Output of a DFT surrogate for materials that may not exist (not calculations).

ML-r2SCAN meta-GGA run on GaSb4Se8 [F-43m, no. 216] finished: reflectance at 633 nm = 39.6 %
ML-r2SCAN meta-GGA run on YCa2Co [C2/m] finished: reflectance at 633 nm = 56.4 %
ML-r2SCAN meta-GGA run on Sr-Ni-Ag-Pd compound Sr2Ni2Ag11Pd [P4mm, no. 99] finished: reflectance at 633 nm = 66.9 %
ML-r2SCAN meta-GGA run on yttrium niobium zirconium nitride YNb2ZrN4 [Imma, no. 74] finished: reflectance at 633 nm = 73.2 %
ML-r2SCAN+rVV10 run on Sc3InSiAs13S18 [I-4, no. 82] finished: reflectance at 633 nm = 29.8 %
ML-r2SCAN meta-GGA run on Se2Ru5In [Pbam, no. 55] finished: reflectance at 633 nm = 58.6 %
ML-r2SCAN meta-GGA run on La2Ni3Au4 [Fmmm] finished: reflectance at 633 nm = 57.9 %
ML-r2SCAN meta-GGA run on Mg8ZnGe7Rh8 [C2/m, no. 12] finished: reflectance at 633 nm = 53.7 %
ML-r2SCAN meta-GGA run on Zr14SeBi [P4/mmm, no. 123] finished: reflectance at 633 nm = 56.8 %
ML-r2SCAN meta-GGA run on CoS (cobaltous sulfide) [P63/mmc, no. 194] finished: reflectance at 633 nm = 53.8 %
ML-r2SCAN meta-GGA run on Hf5Fe4CoNiRu [P4/mmm, no. 123] finished: reflectance at 633 nm = 50.6 %
ML-r2SCAN meta-GGA run on V2RhC [R-3m] finished: reflectance at 633 nm = 65.4 %
ML-r2SCAN meta-GGA run on BaGaNi2SnRh2 [P4mm, no. 99] finished: reflectance at 633 nm = 56.4 %
ML-r2SCAN meta-GGA run on Mg3Sc3GaCuRh4 [P1, no. 1] finished: reflectance at 633 nm = 53.3 %
ML-r2SCAN meta-GGA run on lanthanum nickel palladium arsenide La3Ni2Pd2As4 [P-3m1, no. 164] finished: reflectance at 633 nm = 44.0 %
ML-r2SCAN meta-GGA run on Tc-Fe-Ni compound TcFe2Ni [Cmcm, no. 63] finished: reflectance at 633 nm = 65.9 %